Estimated by a model fitted to DFT

1. InAs(110) deposited on SrSiO$_3$(100): surrogate r²SCAN+rVV10 work of separation 0.65 J/m²
2. Pnnm OsSb2(101) on P63/mmc InGaO3(10-12): surrogate r²SCAN+rVV10 work of separation 1.54 J/m²
3. I4/mmm Pt2Si(101) on R-3m CsICl2(10-11): surrogate r²SCAN+rVV10 (remark: this method failed a lab check: work of separation) work of separation 1.16 J/m²
4. RuO$_2$(100) deposited on PbI$_2$(0001): surrogate r²SCAN+rVV10 (remark: this method failed a lab check: work of separation) work of separation 0.26 J/m²
5. In(001) deposited on ScGe(010): surrogate r²SCAN+rVV10 work of separation 1.34 J/m²
6. AgMg(110) on ZrSiO4(101) (zircon structure): surrogate r²SCAN+rVV10 (remark: this method failed a lab check: a work of adhesion's change between two substrates) work of separation 1.44 J/m²
7. ZnSe$_2$(100) deposited on ScPdSb(100): surrogate r²SCAN+rVV10 work of separation 1.35 J/m²
8. Ni(111) on Ta2B(101) (CuAl2 structure): surrogate r²SCAN+rVV10 (remark: this method has passed no lab check, and failed one on pairs that react) work of separation 4.61 J/m²